crystal	space group	method	ħω_p [eV]
IrPd4Pt4	I4/mmm, #139	ML-r²SCAN	6.06